Output of a DFT surrogate (not first-principles results)

At the ML-r2SCAN+U level, trigonal MgCo2F6 in P-31m, trigonal (remark: without LO-TO splitting) shows a top zone-centre optical mode of 495 cm-1. According to ML-r2SCAN+U, orthorhombic Mn2Al3Zn2SbO14 in Cmc21, orthorhombic (remark: without LO-TO splitting) has a top zone-centre optical mode of 845 cm-1. According to ML-r²SCAN, BaEu2HfO5 in P-4b2 (remark: without LO-TO splitting) has a top zone-centre optical mode of 685 cm-1. According to ML-r²SCAN, orthorhombic ScSbO3 in Pna21, orthorhombic (remark: without LO-TO splitting) has a top zone-centre optical mode of 713 cm-1.